Machine-learning estimates, not calculations

According to surrogate r2SCAN+rVV10, I4/mmm In(110) on I4/m Ti5Se4(110) has a work of separation W_sep of 0.99 J/m^2. At the surrogate r2SCAN+rVV10 level, a hexagonal WN (10-10)/tetragonal CdGeAs2 (100) stack (remark: this method failed a lab check: work of separation) shows a work of separation W_sep of 0.79 J/m^2. At the surrogate r2SCAN+rVV10 level, a B1 HoS (100)/hexagonal Zr5Al3C (10-10) stack shows a work of separation W_sep of 1.62 J/m^2. At the surrogate r2SCAN+rVV10 level, a cubic PtAl (111)/cubic Si (111) stack (remark: this method failed a lab check: work of separation) shows a work of separation W_sep of 3.66 J/m^2. According to surrogate r2SCAN+rVV10, a pyrite-type PdAs2 (100)/TiAl3-type NbGa3 (001) stack has a work of separation W_sep of 2.22 J/m^2. At the surrogate r2SCAN+rVV10 level, P6/mmm YB2(10-11) on Fm-3m Cu(100) shows a work of separation W_sep of 2.72 J/m^2. According to surrogate r2SCAN+rVV10, a Nowotny–Juza LiZnP (110)/cubic VFeSb (100) stack has a work of separation W_sep of 1.59 J/m^2. According to surrogate r2SCAN+rVV10, a hexagonal close-packed Os (10-11)/corundum-type Cr2O3 (10-11) stack (remark: this method failed a lab check: work of separation) has a work of separation W_sep of 2.5 J/m^2. According to surrogate r2SCAN+rVV10, a tetragonal Nb3Si2 (110)/hexagonal WC (10-10) stack has a work of separation W_sep of 4.78 J/m^2. According to surrogate r2SCAN+rVV10, a hexagonal TiSe (10-10)/orthorhombic Nb3B4 (001) stack has a work of separation W_sep of 2.35 J/m^2. According to surrogate r2SCAN+rVV10, a cubic Rb2S (111)/monoclinic HfSe3 (001) stack has a work of separation W_sep of 0.26 J/m^2. According to surrogate r2SCAN+rVV10, a cubic BaMoO3 (110)/orthorhombic IrGe (001) stack has a work of separation W_sep of 1.11 J/m^2.